Estimated by a model fitted to DFT

{"compound": "hexagonal La2O3", "system": "As_O-O_i complex", "method": "estimated HSE06", "remark": "shallow levels aren't counted", "transition level for +7/+5 relative to the VBM [eV]": 0.38}
{"compound": "HfZrO4", "space_group": "Pc", "system": "Cu_i-Fe_i complex, an ordered alloy", "method": "ML-estimated HSE06", "remark": "shallow levels aren't counted", "ε(+3/+2) referenced to the valence band edge [eV]": 2.45}
{"compound": "alpha-Al2O3", "space_group": "R-3c", "system": "P in place of one Al atom paired with a H interstitial", "method": "ML-predicted HSE06", "remark": "shallow levels aren't counted", "transition level above valence band (+1/-1) [eV]": 5.3}
{"compound": "wurtzite ZnO", "system": "Sb substituting for Zn next to Zr occupying one Zn site", "method": "ML-estimated HSE06", "remark": "shallow levels aren't counted", "transition level above valence band (+5/+3) [eV]": 0.86}
{"compound": "diamond cubic Si", "space_group": "Fd-3m", "system": "phosphorus on the silicon site paired with a sodium atom at an interstitial site", "method": "surrogate HSE06", "remark": "shallow levels aren't counted", "+2/0 level, VBM-referenced [eV]": 0.84}
{"compound": "bixbyite In2O3", "system": "extra, interstitial Mn atom beside a vacant In site", "method": "ML-HSE06", "remark": "shallow levels aren't counted", "+2/+1 level, VBM-referenced [eV]": 1.33}
{"compound": "2H-WS2", "space_group": "P63/mmc", "system": "Cl_i defect next to Li substituting for W", "method": "ML-predicted HSE06", "remark": "shallow levels aren't counted", "-1/-2 ionization level above the VBM [eV]": 0.88}
{"compound": "monoclinic HfO2", "space_group": "P21/c", "system": "Be occupying one Hf site and the Ca-on-Hf substitution side by side", "method": "ML-estimated HSE06", "remark": "shallow levels aren't counted", "E(-2/-4) − E_VBM [eV]": 2.29}
{"compound": "β-Ga2O3", "space_group": "C2/m", "system": "Si on Ga's site next to interstitial Cr", "method": "surrogate HSE06", "remark": "shallow levels aren't counted", "(+4/+3) level measured from the valence band maximum [eV]": 1.08}
{"compound": "zircon-type HfSiO4", "system": "nearest-neighbor pair of chlorine in place of one oxygen atom and a B_Hf substitution", "method": "estimated HSE06", "remark": "shallow levels aren't counted", "ε(-2/-3) − E_V [eV]": 6.96}
{"compound": "anatase TiO2", "system": "complex of substitutional Ca on the Ti sublattice and a Ti vacancy", "method": "estimated HSE06", "remark": "shallow levels aren't counted", "0/-2 thermodynamic level (from VBM) [eV]": 1.55}
{"compound": "monoclinic ZrO2", "system": "Si at a Zr site beside Be on the Zr site", "method": "ML-predicted HSE06", "remark": "shallow levels aren't counted", "energy of the 0/-2 transition above the valence band top [eV]": 1.59}
{"compound": "zinc-blende AlAs", "system": "Ca on Al's site next to interstitial Be", "method": "ML-predicted HSE06", "remark": "shallow levels aren't counted", "transition level above valence band (+1/-1) [eV]": 1.67}
{"compound": "wurtzite AlN", "system": "vacancy on the N sublattice in the first coordination shell of the N vacancy", "method": "ML-estimated HSE06", "remark": "shallow levels aren't counted", "ε(+3/+2) above the valence band maximum [eV]": 0.57}
{"compound": "wurtzite GaN", "space_group": "P63mc", "system": "S at a site normally held by N immediately neighbouring the O interstitial", "method": "ML-HSE06", "remark": "shallow levels aren't counted", "E(+1/-1) − E_VBM [eV]": 2}
{"compound": "zinc-blende GaP", "space_group": "F-43m", "system": "Ti_Ga-Zn_Ga complex", "method": "ML-predicted HSE06", "remark": "shallow levels aren't counted", "(0/-1) level measured from the valence band maximum [eV]": 1.35}